According to ML-r²SCAN, V₃Pd₂₁In₈ [Fm3̄m] has a r.m.s. Fermi speed of 3.11 ×10⁵ m/s.

According to ML-r²SCAN, LaPd2PtB [P4mm] has a Fermi-level density of states of 0.193 per eV per atom.